Fe₀.₅₉B₀.₂₄Hf₀.₁₇ glass by ML-r2SCAN (remark: a learned potential made the glass) -> energy of formation -0.08 eV/atom
ordered Ta₀.₆₂₅Nb₀.₃₇₅ (space group C2/m) by ML-r2SCAN -> predicted E_g 0.00 eV